Learned estimates of DFT results for real and hypothetical materials (not calculations):

YScCu10 (P-43m) / ML-r2SCAN meta-GGA / C33 194 GPa
Ca2NiCuN (P4/mmm) / ML-r2SCAN meta-GGA / C33 259 GPa
ScFe2Al5 (P4/mmm) / ML-r2SCAN meta-GGA / C33 165 GPa
CaTeO3 (P2_1/m) / ML-r2SCAN meta-GGA / C33 82 GPa
HfZr2Pd3Al3 (Amm2) / ML-r2SCAN meta-GGA / C33 217 GPa
MgGa2Hg3Sb6Te16 (P-1) / ML-r2SCAN+rVV10 / C33 39 GPa
Li9Ag4 (Fmm2) / ML-r2SCAN meta-GGA / C33 57 GPa
Mn5FeIr6 (Cmmm) / ML-r2SCAN meta-GGA / C33 352 GPa